Surrogate-model predictions

[estimated r²SCAN+rVV10] Mg₃NF₃(100) grown on Sc₂Si₂O₇(010): work of separation W_sep = 1.53 J/m^2
[estimated r²SCAN+rVV10] ZnF₂(100) grown on GaSb(100): work of separation W_sep = 0.43 J/m^2
[estimated r²SCAN+rVV10] Au(001) on a SiC(101̄0) (4H type) substrate (remark: this method failed its lab check): work of separation W_sep = 2.62 J/m^2
[estimated r²SCAN+rVV10] I41md TaAs(101) on Fm-3m Pt(110): work of separation W_sep = 4.05 J/m^2
[estimated r²SCAN+rVV10] P-3m1 Sb2Te(0001) on Fm-3m Ag(111): work of separation W_sep = 1.01 J/m^2
[estimated r²SCAN+rVV10] YGe(001) grown on TaNi₂(001): work of separation W_sep = 2.88 J/m^2
[estimated r²SCAN+rVV10] P63/mmc BN(0001) on P63/mmc Na3Sb(0001): work of separation W_sep = 0.29 J/m^2
[estimated r²SCAN+rVV10] P4/mbm Hf3Ge2(111) on I4/mmm K2MgH4(001) (remark: this method failed a lab check: work of separation): work of separation W_sep = 0.71 J/m^2